Calculated results with some random noise added

low quartz (SiO2), tin replacing a silicon atom beside gallium substituting for silicon
functional: approximate HSE06
binding energy (positive if they attract) (between neutral defects): -0.6 eV